Output of a DFT surrogate for possibly hypothetical materials (not calculations):

With ML-r2SCAN meta-GGA, we obtain for YTiRh2H12 (R-3m) a modulus of elasticity in shear of 35.7 GPa. With ML-r2SCAN+rVV10, we obtain for La8SiSb5 (I-4, No. 82) a modulus of elasticity in shear of 29.1 GPa.